At 300 K, Ba3C2Br5F9 has an ML-estimated elastic constant C33 of 69 gigapascals.